Estimates for ideal, clean interfaces

At the ML-estimated r2SCAN+rVV10 level, a cubic TiRe (100)/hexagonal Hf (10-11) stack shows a work of separation of 6.07 J/m².

According to ML-estimated r2SCAN+rVV10, Fm-3m Ag(100) on Pna21 ZnCl2(100) (remark: this method failed a lab check: work of separation) has a work of separation of 0.81 J/m².

At the ML-estimated r2SCAN+rVV10 level, a cubic Ta (100)/cubic SrHg (100) stack shows a work of separation of 2.27 J/m².

According to ML-estimated r2SCAN+rVV10, a cubic Nb3Al2C (110)/orthorhombic Rh2S3 (001) stack (remark: this method failed a lab check: work of separation) has a work of separation of 3.38 J/m².

According to ML-estimated r2SCAN+rVV10, a hexagonal BN (0001)/orthorhombic TlAgTe (001) stack has a work of separation of 0.26 J/m².

At the ML-estimated r2SCAN+rVV10 level, an orthorhombic ZrPtGe (100)/hexagonal WSe2 (0001) stack (remark: this method failed a lab check: work of separation) shows a work of separation of 1.35 J/m².

At the ML-estimated r2SCAN+rVV10 level, Ga(010) on RhSi(110) (FeSi structure) (remark: this method has passed no lab check, and failed one on pairs that react) shows a work of separation of 2.14 J/m².

According to ML-estimated r2SCAN+rVV10, a W (111) [Im-3m]/trigonal Nd2O2Se (0001) stack (remark: this method failed a lab check: work of separation) has a work of separation of 2 J/m².

At the ML-estimated r2SCAN+rVV10 level, a monoclinic TaAs2 (20-1)/cubic TiC (100) stack shows a work of separation of 1.37 J/m².

At the ML-estimated r2SCAN+rVV10 level, a trigonal Te (10-10)/trigonal Hf2N2S (01-11) stack shows a work of separation of 0.43 J/m².

According to ML-estimated r2SCAN+rVV10, P63/mmc Cr2AlC(10-10) on C2/m Ni3Sn4(001) has a work of separation of 1.78 J/m².

At the ML-estimated r2SCAN+rVV10 level, a hexagonal Hf (0001)/trigonal Ta2C (0001) stack shows a work of separation of 5.3 J/m².